Calculated results with some random noise added

crystal, symmetry, system, functional, Eb (energy cost of separating the pair) for N_O[0] + N_O[+] → (N_O-N_O)[+] [eV]
polar orthorhombic hafnium dioxide, Pca2_1, nearest-neighbor N_O–N_O pair, approximate hybrid DFT (HSE06), 2.26